Calculated results with some random noise added

Crystal & Symmetry & System & Functional & Remark & Binding energy E$_{b}$ for Fermi level at the host's own trapped hole's level (positive means attraction) [eV] \\
\hline
monoclinic HZO (HfZrO$_{4}$) & #7 & pair made of Sc on the Hf site and La on the Hf site, long-range-ordered alloy & approximate HSE & the host may rearrange around La_Hf–Sc_Hf(+2); the host may rearrange around La_Hf(+2); the host may rearrange around Sc_Hf(+1) & 1.03 \\